ML estimates for real and hypothetical materials (not first-principles results):

C24H24O18Yb2 (P-1)
functional: ML-DFT-r2SCAN
high-frequency dielectric constant ε∞: 2.8

junction between β-Ga1.75In0.25O3 and β-AlGa0.75In0.25O3 on β-In0.5Ga1.5O3(−201)
functional: an ML model of a dielectric-dependent hybrid + SOC
remark: this method failed a lab check
valence band lineup (first layer measured from the second layer): 0.2 eV

Al38.3Mg7.3O33.7N20.7 glass
functional: ML-r2SCAN with HSE06's shift
remark: a learned potential made the glass; this method failed a lab check
predicted Tauc gap: 4.1 eV

Al3Sc(111) on YOF(0001) (rhombohedral oxyfluoride structure)
functional: ML-r2SCAN+rVV10 with HSE06 band edges
electron barrier height: 2.3 eV

Rb2Po5 (C2/m)
functional: ML-r2SCAN+rVV10
elastic shear modulus: 9 GPa

In26Hf9Te2.6O62.3 glass
functional: ML-DFT-r2SCAN
remark: a learned potential made the glass
static relative permittivity: 17

BiSiTe3 (R-3), temperature: 300
functional: ML-r2SCAN+rVV10
isotopically pure average lattice thermal conductivity at room temperature (r2SCAN, BTE): 2.2 W/mK

barium magnesium tantalum oxide (BaMgTa4O12) (R3)
functional: ML-r2SCANh
high-frequency dielectric constant ε∞: 4.5

tetragonal AlGaAs2(100) [zincblende (110)]/α-V3S(100) interface, coincidence cell 2
functional: ML-r2SCAN+rVV10
remark: this method failed a lab check
work of separation: 2.0 J/m²

arsenene monolayer supported on Mo(100)
functional: ML-r2SCAN+rVV10 with HSE06 band edges
remark: this method failed a lab check
electron barrier height: 1.1 eV

titanium vanadium nitride (TiVN3) (Pnma), (101) facet
functional: ML-DFT (LDA)
work function φ: 5.8 eV

chalcopyrite CuInTe2(103) on top of ε-GaSe(0001)
functional: ML-r2SCAN+rVV10 with HSE06 band edges
valence band lineup (film measured from the substrate): 0.5 eV

Si26.3La12.9O38.3N22.5 glass
functional: ML-DFT-r2SCAN
remark: a learned potential made the glass
predicted band gap including tail states: 3.3 eV

K2WO4 (I4/mmm), (001) surface
functional: ML-DFT-r2SCAN
ionisation energy: 4.0 eV

rubidium cadmium chloride (RbCdCl3) (Pnma), S_Cl
functional: ML-DFT-HSE06
remark: further charges may be stable
acceptor level (0/−) above Ev: 2.0 eV

Cu2ZnGeTe2Se2 (Pnnm)
functional: ML-DFT-r2SCAN
elastic shear modulus: 26 GPa